Every entry in this file is a machine-learned estimate of what the listed functional would return, not a calculated or measured result. Some random noise has been added.

Turning to SiGe, ordered as zinc blende (the real alloy is random) with Ru at a site normally held by Ge sitting right next to In at a site normally held by Si (remark: all defects neutral), the estimated HSE06 defect-defect binding energy amounts to 0.06 eV.
Result for the nearest-neighbour pair of the Mo interstitial and Pt at a site normally held by Ge in Ge (Fd-3m), estimated HSE06 level, neutral-pair binding energy (positive when the pair is more stable than its separate neutral parts): about 1.8 eV.
For the defect in Si made by adding W at an interstitial site to a single C2V defect, the interstitial detachment energy (cost of moving the added interstitial far from the cluster, all species neutral) at the estimated HSE06 level of theory is 4.2 eV.
Within the estimated HSE06 approximation, the stepwise interstitial binding energy for a single SiV defect in Ge with a single Cl interstitial attached (remark: all defects neutral) takes the value 3.2 eV.
What does estimated HSE06 give for the interstitial trapping energy of the Be2V cluster in silicon with the Cr_i defect attached (remark: all defects neutral)? 2.0 eV.
Turning to a single Ta atom replacing Ge as a nearest neighbour of interstitial Hf in germanium, the estimated HSE06 binding energy (drop in energy from two distant neutral defects to one neutral pair) amounts to 1.6 eV.
Method: estimated HSE06; property: sequential binding energy (energy with which the preformed neutral cluster holds one further neutral interstitial); structure: a cluster of one Se substituted next to a vacancy in germanium after capturing an extra Fe atom between lattice sites; value: about 2.8 eV.
